ML-r2SCAN meta-GGA gives Sc₈Zn₂PtRh₃ (R3̄m) a bare plasma frequency ω_pl of 2.9 eV.
ML-r2SCAN+rVV10 with HSE06 band edges predicts that the Ca(100) (Fm3̄m)/CaSO₄(010) (Cmcm) interface (remark: this method failed a lab check) has an E_c − E_F at the interface of 1.6 eV.
ML-r2SCAN+U predicts that Ti2Ta4P4O11 (C2/m) has a predicted band gap of 0.0 eV.
ML-r2SCAN+U predicts that K₆V₃Br₈Cl₄F₃ (Cm) has a m_e* of 34 m0.
ML-r2SCAN meta-GGA gives amorphous La50B41Si9 (remark: a learned potential made the glass) a gravimetric density of 5.7 g/cc.
ML-r2SCAN meta-GGA predicts that an Al₃Hf/a-ZrO₂ stack (remark: a learned potential made the glass) has a work of separation W_sep without relaxation of 2.2 J/m^2.
ML-r2SCAN+rVV10 with HSE06 band edges gives P4/nmm ZrS(001) on F-43m SiGe(110) (remark: this method failed a lab check) an E_c − E_F at the interface of 0.9 eV.
ML-HSE06 hybrid DFT predicts that Sr₃Fe₂Ge₃O₁₂ (Ia3̄d) has an electronic dielectric constant of 3.7.
ML-r2SCAN meta-GGA predicts that an isolated Co impurity in γ-Ni has a heat of solution ΔH_sol from the pure element of 0.0 eV.
ML-r2SCAN+rVV10 predicts that a TiSi₂(111) (Fddd)/AlInN₂(100) (Pmc2₁) [wurtzite (11-20)] junction (remark: this method failed a lab check) has a work of separation per unit area of 2.1 J/m^2.
ML-r2SCAN+U predicts that BaMnSi₂O₇ (P2₁/c) has an enthalpy of formation of -2.9 eV/atom.
ML-r2SCAN meta-GGA predicts that Ca₂ZnO₃ (Pnnm) (remark: without LO-TO splitting) has a maximum zone-center phonon frequency (no LO-TO splitting) of 579 cm⁻¹.